At the ML-DFT-r2SCAN level, the vanadium gallium platinum oxide VGa2PtO7 (Pc) shows a hole mass of 6.7 m_e.

According to ML-DFT-r2SCAN, AgGdW2O8 (C2/c) has a hole mass of 4.6 m_e.

At the ML-DFT-r2SCAN level, Ba7RaNa4Mo4O22 (P-1) shows a hole mass of 8.3 m_e.

At the ML-r²SCAN+U level, CaZnMoWO6 (C2/m) shows a hole mass of 3.8 m_e.

According to ML-DFT-r2SCAN, NaLiP2O6 (C2/c) has a hole mass of 8.2 m_e.

According to ML-DFT-r2SCAN, the potassium silver neptunium oxide K3AgNp2O9 (P-3m1) has a hole mass of 3.15 m_e.

According to ML-r²SCAN+U, the strontium iron platinum oxide Sr2FePtO5 (R3) has a hole mass of 6.7 m_e.

According to ML-DFT-r2SCAN, the neodymium platinum oxide Nd2Pt2O7 (Fd-3m) has a hole mass of 1.83 m_e.